Values estimated by a neural network for materials that may not exist (not first-principles results)

Task: estimate the ML-r2SCAN+rVV10 result for potassium disulfide (012) (Cmce, #64) (from the bulk band edges).
Answer: IP 3.44 eV

Q: What does ML-r2SCAN give for TaScCa2O6 (111) (Fm-3m, #225) (from the bulk band edges)?
A: The IP is 3.88 eV.

Task: estimate the ML-r2SCAN+rVV10 result for Re2P5 (001) (P-1, #2) (from the bulk band edges).
Answer: IP 5.19 eV

Task: estimate the ML-HSE06 result for Mg3SeTe2 (103) (Immm, #71) (from the bulk band edges).
Answer: IP 5.04 eV

Task: estimate the ML-HSE06 result for the (010) surface of BONH2 (P21/c) (from the bulk band edges).
Answer: IP 6.76 eV

Task: estimate the ML-HSE06 result for the (010) surface of Si6Ag23Au3C2O29 (P-1) (from the bulk band edges).
Answer: IP 6.17 eV

Q: What does ML-HSE06 give for Fe2Mn5O8 (112) (P1, #1) (from the bulk band edges)?
A: The IP is 4.79 eV.

Task: estimate the ML-r2SCAN result for Pt2CuNa2O6 (10-1) (C2/m, #12) (from the bulk band edges).
Answer: IP 4.88 eV

Task: estimate the ML-r2SCAN+rVV10 result for YLaTe3 (101) (Pnma, #62) (from the bulk band edges).
Answer: IP 5.01 eV

Q: What does ML-r2SCAN+rVV10 give for Cd2Y7NaTe13 (410) (P213, #198) (from the bulk band edges)?
A: The IP is 5.53 eV.

Q: What does ML-HSE06 give for C4H12O3P2 (110) (C2/c, #15) (from the bulk band edges)?
A: The IP is 7.38 eV.

Q: What does ML-r2SCAN give for Na3YP2O8 (001) (C2/m, #12) (from the bulk band edges)?
A: The IP is 5.53 eV.

Q: What does ML-HSE06 give for magnesium pyroarsenate (001) (C2/m, #12) (from the bulk band edges)?
A: The IP is 9.54 eV.

Task: estimate the ML-HSE06 result for olivine manganese orthogermanate (101) (from the bulk band edges).
Answer: IP 5.37 eV

Task: estimate the ML-HSE06 result for the (211) surface of Na12Ag2Se4S3 (P23) (from the bulk band edges).
Answer: IP 4.33 eV

Q: What does ML-HSE06 give for MoAg5V2Ac6O20 (11-1) (P-1, #2) (from the bulk band edges)?
A: The IP is 5.78 eV.